Machine-learning estimates, not calculations

With ML-r2SCAN+rVV10, we obtain for V (110)/CaMnO₃ (010) (remark: this method failed a lab check: work of separation) a work of separation of 4.81 J/m². Calculations on Ag₂SiO₃ (010)/SrNiF₆ (11-20) with ML-r2SCAN+rVV10 yield a work of separation of 0.7 J/m². Calculations on TaN (11-20) (P-6m2)/FeNi₃ (111) with ML-r2SCAN+rVV10 yield a work of separation of 3.7 J/m². With ML-r2SCAN+rVV10, we obtain for Cu₃Au (100)/Pm (0001) a work of separation of 2.97 J/m². With ML-r2SCAN+rVV10, we obtain for V₃Ge (100)/InSb (100) (remark: this method failed a lab check: work of separation) a work of separation of 2.6 J/m². Calculations on Cmcm LaRh(010) on I4/mmm SrGa4(101) with ML-r2SCAN+rVV10 yield a work of separation of 2.03 J/m². Calculations on PrHg (100)/ScS (100) with ML-r2SCAN+rVV10 yield a work of separation of 1.75 J/m². With ML-r2SCAN+rVV10, we obtain for the Mo (110)/polar orthorhombic hafnia-type HfO₂ (210) interface (remark: this method failed a lab check: a work of adhesion's change between two substrates) a work of separation of 1.8 J/m². With ML-r2SCAN+rVV10, we obtain for RbSmO₂ (10-14)/BaWO₄ (112) a work of separation of 0.79 J/m². Calculations on YPd₃ (111)/Au (100) with ML-r2SCAN+rVV10 yield a work of separation of 2.93 J/m². Calculations on TaP (103)/TaS₃ (10-1) with ML-r2SCAN+rVV10 yield a work of separation of 0.51 J/m². With ML-r2SCAN+rVV10, we obtain for the Pt (001)/graphite-type C (0001) interface (remark: this method failed its lab check) a work of separation of 0.55 J/m².